Values estimated by a neural network for materials that may not exist.

With ML-r2SCAN+rVV10, we obtain for 1L-PtTe2 contacted by Pt(111) a W_ad (unrelaxed) of 1.79 J/m^2. Calculations on 1L-Bi2Se3 contacted by NbC(100) with ML-r2SCAN+rVV10 yield a W_ad (unrelaxed) of 0.66 J/m^2. With ML-r2SCAN+rVV10, we obtain for monolayer BiOCl on Mo(111) a W_ad (unrelaxed) of 0.76 J/m^2. With ML-r2SCAN+rVV10, we obtain for monolayer MoS2 on Sb(01-12) a W_ad (unrelaxed) of 0.36 J/m^2. With ML-r2SCAN+rVV10, we obtain for 1L-WSSe (Se side down) contacted by CoSi2(111) a W_ad (unrelaxed) of 0.37 J/m^2. With ML-r2SCAN+rVV10, we obtain for 1L-phosphorene contacted by TiS2 a W_ad (unrelaxed) of 0.31 J/m^2. With ML-r2SCAN+rVV10, we obtain for 1L-PtS2 contacted by Zn(0001) a W_ad (unrelaxed) of 0.58 J/m^2. Calculations on monolayer arsenene on Ru(10-10) with ML-r2SCAN+rVV10 yield a W_ad (unrelaxed) of 3.56 J/m^2. Calculations on 1L-BiOI contacted by PdTe2 with ML-r2SCAN+rVV10 yield a W_ad (unrelaxed) of 0.23 J/m^2. Calculations on 1L-SnS2 contacted by Ru(0001) with ML-r2SCAN+rVV10 yield a W_ad (unrelaxed) of 6.29 J/m^2. Calculations on 1L-TiS3 contacted by In(001) with ML-r2SCAN+rVV10 yield a W_ad (unrelaxed) of 0.47 J/m^2. Calculations on 1L-HfSe2 contacted by Ta2Se with ML-r2SCAN+rVV10 yield a W_ad (unrelaxed) of 0.38 J/m^2. With ML-r2SCAN+rVV10, we obtain for monolayer ZrSe2 on Fe(110) a W_ad (unrelaxed) of 1.62 J/m^2. With ML-r2SCAN+rVV10, we obtain for 1L-SnSe contacted by Fe(100) a W_ad (unrelaxed) of 3.08 J/m^2. With ML-r2SCAN+rVV10, we obtain for 1L-ZrNCl contacted by Os(0001) a W_ad (unrelaxed) of 0.36 J/m^2. With ML-r2SCAN+rVV10, we obtain for monolayer TiS3 on Sn(100) a W_ad (unrelaxed) of 0.43 J/m^2.